Ag9 Ca1 F2 Mg3 Sr2 (No. 141) by ML-r²SCAN -> estimated E_g 0.0 eV
CaTi2Nb4N10 (P21/m), (10-2) surface, from the bulk band edges by ML-r²SCAN -> IP 5.2 eV
amorphous germanium-antimony-sulfur (22 at.% Ge, 11 at.% Sb and 67 at.% S) by ML-r2SCAN+D3 (remark: a learned potential made the glass) -> estimated electronic gap not counting tail states 2.3 eV
O30 Ta5 V7 (No. 3) by ML-DD-r2SCANH with spin-orbit coupling -> estimated E_g 4.1 eV
interface of β-(Al0.75In0.25)2O3 with β-Al1.25In0.25Ga0.5O3, coherently strained to (010)-oriented β-Ga2O3 by an ML model of a dielectric-dependent hybrid with spin–orbit coupling (remark: this method failed a lab check) -> valence band discontinuity ΔE_v (positive if higher in the first layer) -0.1 eV
amorphous Si19.2Al12.3Y9.4O35.5N23.6 by an ML model of a learned potential -> dens. 3.5 g/cm³
C13H13N3O6 (Fmm2) by ML-r2SCAN+rVV10 -> effective mass of a hole (m*_h) 8 m0
Ni1 Sr2 (No. 227) by ML-r2SCAN+rVV10 -> incompressibility 21 GPa
Pu2 Si3 (No. 69) by ML-r²SCAN -> estimated E_g 0.0 eV
YNi on InAlAs2(001) by ML-r2SCAN with HSE06 band edges (remark: this method failed a lab check) -> n-type barrier height 0.2 eV
Er1 Pt1 Si1 (No. 62) by ML-r²SCAN -> ħω_p 4.2 eV
amorphous Nb-doped Al2O3 (10 cation % Nb) by ML-r2SCAN with HSE06's shift (remark: a learned potential made the glass; this method failed a lab check) -> estimated E_g (Tauc) 4.5 eV